Surrogate-model predictions

formula  functional  remark  work of separation [J m⁻²]
Ta$_3$N$_5$ (001)/Ca$_2$Ge (011) interface  estimated r2SCAN+rVV10  -  1.78
Mg (0001)/MgBr$_2$ (0001) interface  estimated r2SCAN+rVV10  this method failed a lab check: work of separation  0.15
Nb$_3$B$_4$ (001)/Nb$_3$Se$_4$ (10$\bar{1}$0) interface  estimated r2SCAN+rVV10  -  2.35
Nb$_4$N$_5$ (001)/WN (0001) interface  estimated r2SCAN+rVV10  -  4.36